At the ML-DFT (r2SCAN) level, Hf1 Pt2 Si1 in Cmcm, orthorhombic shows an intensity reflection coefficient at 550 nm of 49.5 %.
At the ML-r2SCAN+rVV10 level, Au1 Ga2 Se6 in C2/m, monoclinic shows an intensity reflection coefficient at 550 nm of 32.9 %.
According to ML-DFT (r2SCAN), Ga4 Ir1 Rh5 in Pmm2, orthorhombic has an intensity reflection coefficient at 550 nm of 54.5 %.
According to ML-DFT (r2SCAN), Al1 Ta3 in P63/mmc, hexagonal has an intensity reflection coefficient at 550 nm of 55.8 %.
At the ML-DFT (r2SCAN) level, Al8 Mn5 in R3m, rhombohedral shows an intensity reflection coefficient at 550 nm of 56.8 %.
According to ML-r2SCAN+rVV10, Bi5 Mg1 Zr4 in Immm, orthorhombic has an intensity reflection coefficient at 550 nm of 48.6 %.
According to ML-DFT (r2SCAN), Al2 Ru2 Sr1 in I4/mmm, tetragonal has an intensity reflection coefficient at 550 nm of 51.4 %.
At the ML-DFT (r2SCAN) level, Al3 Ga1 Ti1 in I4mm, tetragonal shows an intensity reflection coefficient at 550 nm of 57.5 %.
At the ML-DFT (r2SCAN) level, Ag1 Pd2 Zr2 in P4/mbm, tetragonal shows an intensity reflection coefficient at 550 nm of 46.9 %.
According to ML-DFT (r2SCAN), Cu3 Ga4 Mg2 in Fmmm, orthorhombic has an intensity reflection coefficient at 550 nm of 75.4 %.
At the ML-DFT (r2SCAN) level, Cd3 Ni2 Zr1 in Fd-3m, cubic shows an intensity reflection coefficient at 550 nm of 56.4 %.
According to ML-DFT (r2SCAN), Al1 Sc2 Zn3 in Fmmm, orthorhombic has an intensity reflection coefficient at 550 nm of 45.4 %.
According to ML-r2SCAN+rVV10, Be1 La3 Sr3 Te8 in R-3m, rhombohedral has an intensity reflection coefficient at 550 nm of 24.1 %.
At the ML-DFT (r2SCAN) level, Bi10 Mg8 Pd10 Zr1 in P2/m, monoclinic shows an intensity reflection coefficient at 550 nm of 52.1 %.
At the ML-DFT (r2SCAN) level, In3 Sn2 Sr2 in C2/m, monoclinic shows an intensity reflection coefficient at 550 nm of 62.2 %.
At the ML-DFT (r2SCAN) level, Ir4 Rh1 Sc1 Ti5 Zr1 in I23, cubic shows an intensity reflection coefficient at 550 nm of 53.8 %.
According to ML-DFT (r2SCAN), Ba4 Cd1 Ir4 Mo2 Pt5 in C2/m, monoclinic has an intensity reflection coefficient at 550 nm of 50.9 %.
At the ML-DFT (r2SCAN) level, In4 Pd6 Y1 in P-6m2, hexagonal shows an intensity reflection coefficient at 550 nm of 53.5 %.
According to ML-DFT (r2SCAN), Ag3 Ba6 Ir1 in P21/c, monoclinic has an intensity reflection coefficient at 550 nm of 44.3 %.
At the ML-DFT (r2SCAN) level, Ba3SrHf8N4 in I4mm shows an intensity reflection coefficient at 550 nm of 43.5 %.
At the ML-DFT (r2SCAN) level, Al4 Cu1 Mg6 Pt6 in P42/mnm, tetragonal shows an intensity reflection coefficient at 550 nm of 68.7 %.
At the ML-DFT (r2SCAN) level, TiMgSn6 in Pmm2 shows an intensity reflection coefficient at 550 nm of 68.6 %.
At the ML-DFT (r2SCAN) level, Al1 Cu2 La1 Ni1 in Imm2, orthorhombic shows an intensity reflection coefficient at 550 nm of 60.5 %.
At the ML-DFT (r2SCAN) level, Nb2 Se1 Y3 in P-3m1, trigonal shows an intensity reflection coefficient at 550 nm of 51.1 %.
At the ML-DFT (r2SCAN) level, Bi2 La2 Y1 in P21/m, monoclinic shows an intensity reflection coefficient at 550 nm of 39.9 %.
At the ML-r2SCAN+rVV10 level, Sb4 Y2 Zn1 in Imma, orthorhombic shows an intensity reflection coefficient at 550 nm of 47.3 %.
At the ML-DFT (r2SCAN) level, Ni6 Pt13 Rh4 Ti13 in C2/m, monoclinic shows an intensity reflection coefficient at 550 nm of 57.1 %.
According to ML-r2SCAN+rVV10, Pd4 Sb4 Sr3 in C2/m, monoclinic has an intensity reflection coefficient at 550 nm of 38.1 %.
At the ML-DFT (r2SCAN) level, Al2 Co2 Ir1 Mn2 Pt1 in P-4m2, tetragonal shows an intensity reflection coefficient at 550 nm of 46.6 %.
At the ML-DFT (r2SCAN) level, Hf5Pb2B8 in R-3m shows an intensity reflection coefficient at 550 nm of 51.3 %.
At the ML-DFT (r2SCAN) level, Ga1 Pd1 Rh2 Sc4 in R-3m, rhombohedral shows an intensity reflection coefficient at 550 nm of 32.3 %.
At the ML-DFT (r2SCAN) level, ordered Zr0.5Ti0.5Sb0.5P0.5 in P63mc, hexagonal shows an intensity reflection coefficient at 550 nm of 46.4 %.